# Predictions of a model fitted to DFT

We ran ML-r2SCAN on tetragonal Co$_5$W$_2$Mo intermetallic (space group I4/mmm) and found that its bulk modulus divided by modulus of rigidity is 2.01.
When tetragonal rhodium niobium oxide (RhNbO$_4$) (space group I4$_1$md) is calculated with ML-r2SCAN, the bulk modulus divided by modulus of rigidity is 2.63.